Values estimated by a neural network for known or invented materials (not simulated directly)

Formula & Symmetry & Functional & Electron effective mass [m0] \\
\hline
Tl6BiPCl14 & Cm, No. 8 & ML-r2SCAN & 1.7 \\
LuBiO4 & I4_1/a, No. 88 & ML-r2SCAN & 0.3 \\
Tl2YAcS4 & P2/m & ML-r2SCAN+rVV10 & 0.9 \\
Y18Ga11AgS44 & Cmm2 & ML-HSE06 with spin-orbit coupling where it matters, over all directions & 1.1 \\
Na2Ca2Al6CuF26 & P-1, No. 2 & ML-r2SCAN & 31 \\
ZnSc2F8 & C2/m, No. 12 & ML-r2SCAN & 4 \\
C12H12N8NiO & P-1, No. 2 & ML-r2SCAN+rVV10 & 8 \\
C4H10ClN & Pnma & ML-r2SCAN+rVV10 & 1.2 \\
Mg10Mn2Fe2O15 & P3m1 & ML-r2SCAN+U & 10 \\
Tl3AgBe2F8 & P-3m1 & ML-r2SCAN & 0.8 \\
C18H18O5 & C2 & ML-r2SCAN+rVV10 & 9 \\
SiTe4C & R3, No. 146 & ML-r2SCAN+rVV10 & 0.6 \\